Machine-learning estimates, not calculations

Cmcm YGe(010) on Fm-3m Ag(111) by ML-predicted r²SCAN+rVV10 → work of separation (WoS) 1.82 J/m2
Pmc21 ScAlN2(100) [wurtzite (11-20)] on Fm-3m MgO(100) by ML-predicted r²SCAN+rVV10 → work of separation (WoS) 0.82 J/m2
Immm CsO(011) on I41/amd ScPO4(110) by ML-predicted r²SCAN+rVV10 → work of separation (WoS) 0.43 J/m2
P4/mmm CuAu(110) on Fm-3m Rh(110) by ML-predicted r²SCAN+rVV10 → work of separation (WoS) 3.72 J/m2
P63/mmc Ti2AlN(0001) on P-6m2 WN(10-10) by ML-predicted r²SCAN+rVV10 → work of separation (WoS) 4.86 J/m2
Ir(001) coating on HfN(110) by ML-predicted r²SCAN+rVV10 (remark: this method has passed no lab check, and failed one on pairs that react) → interfacial cleavage energy 5.27 J/m2
R-3m PdCoO2(0001) on R-3m RbPrSe2(0001) by ML-predicted r²SCAN+rVV10 (remark: this method failed a lab check: work of separation) → work of separation (WoS) 1.14 J/m2
P4/mbm Nb3B2(100) on F-43m BAs(110) by ML-predicted r²SCAN+rVV10 (remark: this method failed a lab check: work of separation) → work of separation (WoS) 2.92 J/m2
R-3m SrSn2As2(0001) on R-3m PdCoO2(0001) by ML-predicted r²SCAN+rVV10 → work of separation (WoS) 2.52 J/m2
Fm-3m Rh(110) on Fm-3m LaN(100) by ML-predicted r²SCAN+rVV10 (remark: this method failed a lab check: work of separation) → work of separation (WoS) 3.19 J/m2
I4/mcm Zr2Ni(110) on P6/mmm YCu5(11-21) by ML-predicted r²SCAN+rVV10 → work of separation (WoS) 3.21 J/m2
Pbcn Mo2C(010) on P63/m Ca5P3O12F(10-11) by ML-predicted r²SCAN+rVV10 (remark: this method failed a lab check: work of separation) → work of separation (WoS) 1.28 J/m2
Os(0001) coating on TiAl-terminated Ti3AlN(001) by ML-predicted r²SCAN+rVV10 (remark: this method has passed no lab check, and failed one on pairs that react) → interfacial cleavage energy 4.76 J/m2
I-43d Cu15Si4(100) on Fm-3m SrS(100) by ML-predicted r²SCAN+rVV10 (remark: this method failed a lab check: work of separation) → work of separation (WoS) 0.95 J/m2
P63/mmc Ti2AlC(0001) on R-3m KNdTe2(10-11) by ML-predicted r²SCAN+rVV10 (remark: this method failed a lab check: work of separation) → work of separation (WoS) 1.31 J/m2
F-43m AlP(111)A on C2/c ZrMo2O8(20-1) by ML-predicted r²SCAN+rVV10 → work of separation (WoS) 1.49 J/m2